{"compound": "Se11H16I2O5Te", "space_group": "P-1", "method": "ML-r2SCAN+rVV10", "hole effective mass mh* [mₑ]": 2.83}